# Output of a DFT surrogate for known or invented materials (not calculations)

Calculations on a-S12Sb15Se41Te32 with ML-r2SCAN+D3 (remark: a learned potential made the glass) yield a predicted energy gap excluding band tails of 1.1 eV. Calculations on V3B2 on CdSe(000-1) with ML-r2SCAN with HSE06 band edges (remark: this method failed a lab check) yield an n-SBH of 0.0 eV. With ML-r2SCAN+rVV10, we obtain for BaMgSb2Sr in Cmc21 a predicted energy band gap of 0.9 eV. With ML-r2SCAN with HSE06 band edges, we obtain for Ga substituting for Al in Al2BaO14V4 in P-1 (remark: further charges may be stable) a (0/-) CTL above the VBM of 4.5 eV. With ML-r2SCAN, we obtain for Ti29.6Al4.4O65.9 glass (remark: a learned potential made the glass) a static dielectric constant of 28. Calculations on amorphous Ho0.5La0.5O0.91N0.39 on GaN with ML-r2SCAN with hybrid band edges (remark: a learned potential made the glass; this method failed a lab check; 4f levels left out) yield a conduction band offset (barrier for electrons) of 0.8 eV. Calculations on the (110) surface of B3As2P in Cmc21 with ML-r2SCAN yield an E_vac − E_VBM of 5.2 eV. With ML-r2SCAN+rVV10, we obtain for the NiSi2(111)–1L-PdS2 interface an unrelaxed work of separation W_sep of 1.1 J/m².